Estimates for ideal, clean interfaces

formula & theory & remark & W_sep [J/m2] \\
\hline
P63/mmc Zn(0001) on F-43m ScPdSb(110) & ML-r2SCAN+rVV10 & this method failed a lab check: work of separation & 1.5 \\